Calculated results with some random noise added

A defect pair of a substitutional N impurity at the O site and a substitutional Ti impurity at the Hf site in monoclinic HfO<sub>2</sub> [P2<sub>1</sub>/c, monoclinic] was studied in approximate HSE06 hybrid DFT (remark: the host may rearrange around N_O–Ti_Hf(+5)), where its E(3+/5+) - E<sub>VBM</sub> equals 1.79 eV.